Estimates, from a fitted model

Cu0.55Na0.4In0.4Ga0.6Te2 exhibits an ML-estimated thermal conductivity of 2.46 W/(m K). NaSmTe2 exhibits an ML-estimated bulk modulus K of 29 gigapascals. La4Ge3Se6O6 exhibits an ML-estimated bandgap of 2.6 eV. CaLi1.86P1.8As0.2 exhibits an ML-estimated characteristic Debye temperature of 500 kelvin. NdH2N0.94B0.06O5 exhibits an ML-estimated bandgap of 4.8 eV. RbTa(TiO3)3 exhibits an ML-estimated highest zone-centre phonon frequency of 982 cm⁻¹. ErCoSe3 exhibits an ML-estimated thermal conductivity of 1.74 W/(m K). B4N exhibits an ML-estimated bulk modulus K of 140 gigapascals. Eu3BTeO9 exhibits an ML-estimated volume per atom of 12.50 Å³ per atom. Si2BS exhibits an ML-estimated bulk modulus K of 63 gigapascals. LiBH12C4 exhibits an ML-estimated modulus of rigidity of 7.3 GPa. InAsS4 exhibits an ML-estimated elastic constant c12 of 3.7 GPa.